Estimates for ideal, clean interfaces

Task: estimate the ML-estimated r2SCAN+rVV10 result for P6/mmm LaCu2(10-10) on R-3c Ga2O3(0001) (remark: this method failed a lab check: work of separation).
Answer: ideal work of separation (W_sep) 2.8 J m⁻²

Task: estimate the ML-estimated r2SCAN+rVV10 result for hexagonal niobium digermanide (0001)/cubic platinum(111).
Answer: ideal work of separation (W_sep) 4.5 J m⁻²

Task: estimate the ML-estimated r2SCAN+rVV10 result for cubic LaRu2(111)/cubic scandium dodecaboride (111).
Answer: ideal work of separation (W_sep) 4.9 J m⁻²

Task: estimate the ML-estimated r2SCAN+rVV10 result for orthorhombic tantalum monoboride (111)/orthorhombic chrome carbide (001).
Answer: ideal work of separation (W_sep) 4.9 J m⁻²

Q: What does ML-estimated r2SCAN+rVV10 give for cubic YAg(110)/monoclinic copper germanium sulfide (010) (remark: this method failed a lab check: work of separation)?
A: The ideal work of separation (W_sep) is 2.4 J m⁻².

Task: estimate the ML-estimated r2SCAN+rVV10 result for monoclinic zirconium tritelluride (001)/rhombohedral Ti8C5(01-12).
Answer: ideal work of separation (W_sep) 1.9 J m⁻²

Task: estimate the ML-estimated r2SCAN+rVV10 result for orthorhombic thorium disulfide (100)/orthorhombic calcium chloride (110).
Answer: ideal work of separation (W_sep) 0.8 J m⁻²

Q: What does ML-estimated r2SCAN+rVV10 give for tetragonal Nb3Si2(110)/orthorhombic barium titanate (010) (remark: this method failed a lab check: work of separation)?
A: The ideal work of separation (W_sep) is 2 J m⁻².

Q: What does ML-estimated r2SCAN+rVV10 give for cubic silicon(110)/orthorhombic Ca3SiO(100)?
A: The ideal work of separation (W_sep) is 1.9 J m⁻².

Task: estimate the ML-estimated r2SCAN+rVV10 result for tetragonal NbIr(101)/orthorhombic copper antimony disulfide (100) (remark: this method failed a lab check: work of separation).
Answer: ideal work of separation (W_sep) 2.6 J m⁻²

Q: What does ML-estimated r2SCAN+rVV10 give for Fm-3m CsH(110) on I-42d ZnGeAs2(110)?
A: The ideal work of separation (W_sep) is 0.6 J m⁻².

Q: What does ML-estimated r2SCAN+rVV10 give for TiAl(101) on CaWO4(112) (scheelite structure) (remark: this method failed a lab check: a work of adhesion's change between two substrates)?
A: The separation work is 1.5 J m⁻².